Machine-learning estimates, not calculations

We ran surrogate r2SCAN+rVV10 on a film of WC(10-10) on Sr₂In₂O₅(100) (remark: this method failed a lab check: work of separation) and found that its work per unit area to separate the interface into two free surfaces is 2.2 J/m^2. We ran surrogate r2SCAN+rVV10 on a film of Cd(0001) on NbAs(001) and found that its work per unit area to separate the interface into two free surfaces is 2.6 J/m^2.